Estimates, from a fitted model

# ML-estimated mean atomic volume [Å³ per atom]; ML-estimated thermal conductivity [W/(m K)]; ML-estimated formation enthalpy [eV/atom]; ML-estimated highest zone-centre phonon frequency [THz]
Sc$_{0.78}$Yb$_{0.22}$AlO$_{3}$ (R$\bar{3}$c, #167): 9.66 5.8 -3.70 23.7
H4NiO5Te: 9.94 1.5 -1.08 77.6
BaYInCuO$_{5}$: 13.50 3.6 -2.49 19.7
CeGe12Co4: 16.24 8 -0.28 9.48
Pr1.4Nb0.6VFeO6: 12.16 2.2 -2.89 21.9
Sm$_{2}$Mn$_{3}$Ag$_{9}$As$_{7}$: 19.18 0.77 -0.36 6.69
Nb$_{3.68}$Ta$_{0.32}$BTe$_{8}$: 25.3 1.2 -0.56 14.6
Ni$_{3}$Sb$_{2}$: 15.44 24 -0.28 8.06
CeZn$_{2}$In: 22.2 16 -0.45 5.27
Cs$_{2}$Li$_{2}$TeO$_{5}$: 16.44 1.1 -1.86 21.7
Nd2CdSi2: 23.2 11 -0.72 9.61
NaLu(SO$_{4}$)$_{2}$: 12.56 2.5 -2.31 36.5
Ti$_{2}$Pt: 15.94 16 -0.71 9.56
P-62m HoTlGa: 23.0 13 -0.52 5.88
Cs$_{2}$Ti$_{0.5}$Pt$_{0.5}$Br$_{6}$: 34.3 0.39 -1.47 8.10
CsH$_{6}$C$_{4}$O$_{2}$Cl (Pca2$_{1}$, #29): 12.43 1.2 -0.57 101
Eu$_{5}$Ti$_{2}$Ga$_{3}$Cu$_{6}$Sn$_{9}$: 21.6 9 -0.49 7.32
TlCu$_{2}$Si (F$\bar{4}$3m, #216): 16.43 35 0.11 8.57
KSn$_{2}$Nb$_{3}$O$_{12}$: 14.66 2.6 -2.51 28.4
Au$_{3}$S$_{2}$: 21.6 2.1 -0.02 12.1
Cs3AgBe2F8: 18.24 0.76 -3.01 24.8
LaNiO4: 12.24 4.2 -2.07 21.6
Sr$_{0.03}$Ba$_{0.97}$Te$_{2}$P$_{4}$: 27.1 1.3 -0.62 13.9
Nb5CoH5S2N2: 10.97 9 -0.72 39.8
LaCr$_{0.28}$Mg$_{0.72}$O$_{3}$ (Pnma, #62): 12.12 3.4 -3.25 22.2
SbTeH$_{3}$O$_{7}$: 10.60 3.3 -1.23 68.4
K$_{5}$N$_{19}$O$_{31}$: 13.73 1.7 -0.51 48.5
Rb$_{10}$Ce$_{3}$P$_{10}$S$_{36}$ (C2/c, #15): 27.7 0.9 -1.10 18.5
Se$_{3}$Ge$_{13}$Ru$_{4}$: 17.72 3.0 -0.26 8.87
Na$_{2}$FeSnF$_{7}$: 13.97 1.3 -2.67 16.2
IH$_{4}$RuC$_{5}$O$_{5}$Cl: 14.98 2.4 -0.62 99.1
Zr$_{2}$AlBr: 21.2 11 -0.89 9.66